Estimates, from a fitted model

# ML-estimated shear modulus μ [GPa]; ML-estimated Debye temperature [K]
Mo0.94Au0.06NbV (space group Im-3m) 62 351
La2SrAl2O7 (space group I4/mmm, No. 139) 100 556
Al2C2Gd 110 565
Zr0.8Sb0.2C0.94 100 489
ScCO3 (space group R-3c, No. 167) 55 585
Mo7P3 110 441
arsenic pentachloride (AsCl5) 4.4 149
Al2PN 75 662